Output of a DFT surrogate for materials that may not exist.

When CaAl3Sn (space group I4mm) is calculated with ML-r2SCAN, the absorption cross section per unit volume of a small sphere in water from 700 to 1350 nm is 5.12 μm²/μm³.
We ran ML-r2SCAN on Zn2Sn (space group #227) and found that its absorption cross section per unit volume of a small sphere in water from 700 to 1350 nm is 1.46 μm²/μm³.
When Pt3Cu11 (space group #38) is calculated with ML-r2SCAN, the absorption cross section per unit volume of a small sphere in water from 700 to 1350 nm is 3.87 μm²/μm³.
We ran ML-r2SCAN on Sr2La2Cu2Si3Pd7 (space group R-3m) and found that its absorption cross section per unit volume of a small sphere in water from 700 to 1350 nm is 6.82 μm²/μm³.